# Predictions of a model fitted to DFT for real and hypothetical materials (not first-principles results)

With an ML model of a dielectric-dependent hybrid+SOC, we obtain for the β-(AlxGa1−x)2O3 (x = 0.625)/β-(AlxGa1−x)2O3 (x = 0.75) interface on β-AlGaO3(010) (remark: this method failed a lab check) a ΔEv (first layer relative to the second layer) of 0.07 eV.